Surrogate-model predictions

crystal  method  remark  work of separation [J/m²]
Nd₂O₂Se(0001)/PbSb₂O₆(112̄0)  surrogate r2SCAN+rVV10  -  1.53
Cmcm NiB(111) on Pmmn TaNi3(001)  surrogate r2SCAN+rVV10  -  4.12
Ba(110)/rock salt-structured HfC(110) interface  surrogate r2SCAN+rVV10  this method has passed no lab check, and failed one on pairs that react  2.29
Fm-3m NaI(100) on R-3m SrNiF6(11-20)  surrogate r2SCAN+rVV10  -  0.73